Estimates from a network trained on simulations for materials that may not exist.

When Ga7AlP8 (F-43m) is calculated with ML-r2SCAN shifted to the HSE06 gap, the direct contribution to the absorption coefficient at 589 nm is 0.0 per μm.
When CrTeMoAs2O14 (P-1) is calculated with ML-r2SCAN+rVV10 shifted to the HSE06 gap, the direct contribution to the absorption coefficient at 589 nm is 0.0 per μm.